Within ML-HSE06 hybrid DFT, LaAu2F11 [Ibam] is found to have an estimated bandgap energy of 2.32 eV.
Within ML-HSE06 hybrid DFT, AlAsSi [P3m1, #156] is found to have an estimated bandgap energy of 1.56 eV.
Ni6SbSe2 [I4mm] was studied in ML-HSE06 hybrid DFT, where its estimated bandgap energy equals 0.00 eV.
Cs2GeSi [I-4c2, #120] was studied in ML-DD-RSH-CAM, where its estimated bandgap energy equals 2.07 eV.